ML-r2SCAN meta-GGA gives the (001) surface of Ba8GaGe2 (space group C2/m) a surface formation energy of 0.35 J/m2. ML-r²SCAN and HSE06 predicts that DyHfCoGeF13 (space group P-1) has an ε_s of 6.28. ML-r²SCAN+rVV10 predicts that KSrSb (space group P4/nmm) has a predicted energy band gap of 1.69 eV. ML-r2SCAN meta-GGA gives Y2Ni2Si (space group C2/c) a plasma energy of 2.54 eV. ML-r²SCAN+rVV10 gives Mg6ZrO8 (space group Fm-3m) an enthalpy of formation of -3.06 eV atom⁻¹. ML-r²SCAN+rVV10 gives a film of RuSi (100) on Ba2ZnN2 (001) (remark: this method failed a lab check) a work of interfacial separation of 1.76 J/m2. ML-r²SCAN+rVV10 predicts that amorphous (HfO2)0.796(SiO2)0.184(La2O3)0.02 (remark: a learned potential made the glass) has a Young modulus of 128 GPa. ML-r2SCAN meta-GGA gives the (010) surface of LaRhCd (space group Pnma) a workfunction of 3.27 eV. ML-r2SCAN meta-GGA predicts that V2Si (space group I4/mcm) has an electrical resistivity at 300 K of 75 uOhm cm. ML-r2SCAN meta-GGA gives Th2SiRuAu2 (space group C2/m) a predicted energy band gap of 0.00 eV. ML-r²SCAN on a learned potential's paths predicts that nickel hopping between interstitial positions in TbNi2P2 (space group I4/mmm) (path: the easiest) has an activation energy for migration of 0.62 eV. ML-r2SCAN meta-GGA gives amorphous Ta51As49 oxynitride with 17% N (remark: a learned potential made the glass) a formation energy per atom of -2.16 eV atom⁻¹.